1. ScNi2 on 3C-SiC(110): ML-r2SCAN with HSE06 band edges (remark: this method failed a lab check) Schottky barrier Φ_n 0.60 eV
2. TaNi2 on Si(110), with interfacial Hf: ML-r2SCAN with HSE06 band edges (remark: this method failed a lab check) Schottky barrier Φ_n 0.45 eV
3. YSn3 on N-terminated diamond(111): ML-r2SCAN with HSE06 band edges (remark: this method failed a lab check) Schottky barrier Φ_n 0.93 eV
4. Hf2Si on F-terminated diamond(001): ML-r2SCAN with HSE06 band edges (remark: this method failed a lab check) Schottky barrier Φ_n 0.52 eV